Compound; Symmetry; Case; Method; Remark; Result
amorphous 88.3SiO2–7.8B2O3–3.9Al2O3 (mol%); -; -; ML-r²SCAN+rVV10; a learned potential made the glass; modulus of elasticity 60 GPa
BaAgAsS3; P213, no. 198; barium-on-silver antisite defect; ML-HSE; further charges may be stable; (+1/0) donor level above the valence band 2.23 eV
La6Gd2O11; P63/mmc, no. 194; -; ML-r²SCAN and HSE06; -; ε_s 21.7
cubic ScAl3(110) on top of emplectite BiCuS2(001); -; -; ML-r²SCAN+rVV10 with HSE06 band edges; this method failed a lab check; n-type Schottky barrier height 0.05 eV
Ca7ZrSn7Pd12Au7; R3, no. 146; -; ML-r²SCAN; -; estimated band gap 0.00 eV
BaTiN2; P4/nmm, no. 129; -; ML-r²SCAN; -; estimated band gap 1.05 eV
GaSb/Al0.4375Ga0.5625As0.3125Sb0.6875 heterojunction on Hg0.25Mg0.75Se(110); -; -; ML-HSE06 with spin–orbit coupling; this method failed a lab check; conduction band discontinuity ΔE_c (positive if higher in the second layer) 0.09 eV
Y2SiS; I41/amd, no. 141; neutral sulfur monovacancy, in the sulfur-rich limit; ML-r²SCAN; -; defect formation enthalpy ΔH_f 5.06 eV
Hf4Ti16Mn4Be4AlIn3; Pmm2, no. 25; -; ML-r²SCAN; -; ΔE_f -0.16 eV atom⁻¹
VNbTe4; C2/m, no. 12; -; ML-r²SCAN+rVV10; -; ω_p 2.24 eV
SrBAsO5; P3121; N on O's site; ML-r²SCAN with HSE06 band edges; further charges may be stable; (+1/0) donor level above the valence band 0.66 eV
(010) BaAl2GeSe6 surface; P1, no. 1; -; ML-r²SCAN; -; surface energy per unit area 0.41 J/m²